# Surrogate-model predictions for real and hypothetical materials

an ML model of a dielectric-dependent hybrid with spin–orbit coupling run on SrHf₀.₅Sn₀.₅O₃/KTa₀.₂₅Sb₀.₇₅O₃ heterojunction, coherently strained to (001)-oriented AgTaO₃ (remark: this method failed a lab check) finished: hole barrier from the first layer into the second = 0.1 eV
an ML model of a dielectric-dependent hybrid with spin–orbit coupling run on β-Al₀.₂₅Ga₁.₇₅O₃/β-Al₀.₅In₀.₅GaO₃ heterojunction, coherently strained to (−201)-oriented β-Ga₂O₃ (remark: this method failed a lab check) finished: hole barrier from the first layer into the second = -0.4 eV
an ML model of a dielectric-dependent hybrid with spin–orbit coupling run on BaZr₀.₂₅Ti₀.₇₅O₃/Ba₀.₅Ca₀.₅ZrO₃ heterojunction, coherently strained to (001)-oriented CaZr₀.₅Ge₀.₅O₃ (remark: this method failed a lab check) finished: hole barrier from the first layer into the second = 0.4 eV
an ML model of a dielectric-dependent hybrid with spin–orbit coupling run on sodium niobate/KTa₀.₅Nb₀.₅O₃ heterojunction, coherently strained to (001)-oriented K₀.₅Ag₀.₅Ta₀.₇₅Sb₀.₂₅O₃ (remark: this method failed a lab check) finished: hole barrier from the first layer into the second = 0.1 eV
an ML model of a dielectric-dependent hybrid with spin–orbit coupling run on strontium hafnate/silver tantalate heterojunction, coherently strained to (001)-oriented BaSn₀.₇₅Ge₀.₂₅O₃ (remark: this method failed a lab check) finished: hole barrier from the first layer into the second = -1.0 eV
an ML model of a dielectric-dependent hybrid with spin–orbit coupling run on KTa₀.₇₅Sb₀.₂₅O₃/silver tantalate heterojunction, coherently strained to (001)-oriented Na₀.₅Ag₀.₅NbO₃ (remark: this method failed a lab check) finished: hole barrier from the first layer into the second = -1.0 eV
an ML model of a dielectric-dependent hybrid with spin–orbit coupling run on KTa0.5Sb0.5O3/SrSn0.5Ti0.5O3 on LaGa0.75Sc0.25O3(001) (remark: this method failed a lab check) finished: hole barrier from the first layer into the second = -0.3 eV
an ML model of a dielectric-dependent hybrid with spin–orbit coupling run on AgTaO3/La0.5Bi0.5Al0.25Sc0.75O3 on Ba0.5Ca0.5TiO3(001) (remark: this method failed a lab check) finished: hole barrier from the first layer into the second = -0.2 eV